Estimates, from a fitted model

Columns: ML-estimated compression modulus [GPa]; ML-estimated formation energy [eV/atom]; ML-estimated Debye characteristic temperature [K]; ML-estimated thermal conductivity [W/(m K)]; ML-estimated mean atomic volume [Å³]
Ca2MnO6Te | 144 -2.44 487 2.95 12.17
SeYb6 | 26.5 -0.58 142 1.16 34.5
Zr0.2Pt0.8 | 238 -0.80 266 21.6 15.87
Mo2.8Ta0.2Se4 | 47.2 -0.62 206 1.92 20.8
Ba3Cr2(SiO4)3 | 109 -3.11 456 2.88 13.69
BiMn1.6Pb0.09Ni0.21O4 | 116 -1.71 360 1.61 12.15
AlCOs2 | 304 -0.16 357 36.1 11.94
CuNiSi | 162 -0.31 430 41.4 11.62